ML-DFT-HSE06 gives trigonal As$_2$LuO$_8$Rb$_3$ in P-3m1, no. 164 an estimated E$_g$ of 5.74 eV. ML-DFT-HSE06 predicts that monoclinic AlN$_5$Si$_3$ in Pm, no. 6 has an estimated E$_g$ of 4.16 eV. ML-DD-RSH-CAM with spin-orbit coupling gives trigonal Na$_2$O$_3$S in P-3m1, no. 164 an estimated E$_g$ of 8.94 eV. ML-DFT-HSE06 gives triclinic C$_{14}$H$_{14}$N$_4$O$_3$ in P-1, no. 2 an estimated E$_g$ of 3.06 eV. ML-DFT-HSE06 gives tetragonal Be$_2$IP in I-42d, no. 122 an estimated E$_g$ of 2.86 eV. ML-DFT-HSE06 gives AlFeB3Rh6 in P-4m2 an estimated E$_g$ of 0.00 eV. ML-DFT-HSE06 gives triclinic NiO$_6$Sb$_2$Ti in P-1, no. 2 an estimated E$_g$ of 3.10 eV. ML-DFT-HSE06 gives SrMn2Si2O7 in C2/c an estimated E$_g$ of 4.03 eV. ML-DFT-HSE06 gives monoclinic Ca$_3$F$_{13}$H$_2$Pb$_2$Rb$_5$ in P2$_1$, no. 4 an estimated E$_g$ of 5.60 eV. ML-DFT-HSE06 gives monoclinic KC$_4$O$_4$N$_3$H$_2$ in P2$_1$/c, no. 14 an estimated E$_g$ of 4.00 eV. ML-DFT-HSE06 gives monoclinic Ag$_2$Br$_9$K$_3$Ni in P2$_1$/m, no. 11 an estimated E$_g$ of 0.00 eV. ML-DFT-HSE06 predicts that trigonal CdF$_{11}$GaLi$_2$Th in P-31c, no. 163 has an estimated E$_g$ of 7.94 eV. ML-DFT-HSE06 predicts that monoclinic O$_7$Ti$_2$Tl$_2$ in P2$_1$/c, no. 14 has an estimated E$_g$ of 2.61 eV. ML-DFT-HSE06 gives rhombohedral Ag$_3$F$_{18}$InLi$_4$Na$_2$ in R3, no. 146 an estimated E$_g$ of 2.90 eV. ML-DFT-HSE06 predicts that triclinic Cs$_3$S$_8$TlW$_2$ in P-1, no. 2 has an estimated E$_g$ of 2.80 eV. ML-DFT-HSE06 predicts that rhombohedral Ba$_3$O$_9$Ru$_2$ in R-3m, no. 166 has an estimated E$_g$ of 0.61 eV.